Values estimated by a neural network for known or invented materials (not calculations).

compound	symmetry	system	method	work function [eV]
LuRhGe2(112) surface	No. 71	-	ML-r²SCAN+rVV10	4.26
Li3Tc15Ag2O20	Fmmm	(010) surface	ML-r²SCAN	4.41